formula; space group; case; functional; remark; result
BiY2TlO7; C2, no. 5; -; ML-DFT-r2SCAN; -; hole mass 2.91 m_e
AgCdBe2TeH2Br7; P-3, no. 147; -; ML-optB86b-vdW; -; predicted band gap 1.84 eV
1L-MoSi2N4/Cd(0001) interface; -; -; ML-r2SCAN+rVV10; -; unrelaxed work of separation 0.35 J/m²
Pt19Ti13O6(111) surface; Pm-3m, no. 221; -; ML-DFT-PBEsol; -; surface energy 1.74 J/m2
CdCoMn3O8; Cm; -; ML-r2SCAN+U; -; predicted band gap 0.90 eV
GaAs/Al0.75Ga0.25As0.75Sb0.25, (001) orientation, at the in-plane lattice constant of InP; -; -; ML-HSE06 with spin–orbit coupling; this method failed a lab check; hole barrier from the first layer into the second 0.24 eV
B2O3(100) surface; I2_13, no. 199; -; ML-DFT-r2SCAN; -; surface energy 0.23 J/m2
CoPSi; P2_1/c, no. 14; -; ML-DFT-r2SCAN; -; shear modulus 127 GPa
V3Mg2Pb2KO12; C2/c, no. 15; -; ML-r2SCAN+U; -; mean electron effective mass 5.1 m_e
SrCr3O8; C2/m; (101) surface, from the bulk band edges; ML-r2SCAN+U; -; ionization energy 6.93 eV
Ca2SeS; R-3m; -; ML-r2SCAN+rVV10; -; shear modulus 40.3 GPa
Fe5Te5Br; C2/m, no. 12; -; ML-r2SCAN+rVV10; -; formation energy -0.11 eV/atom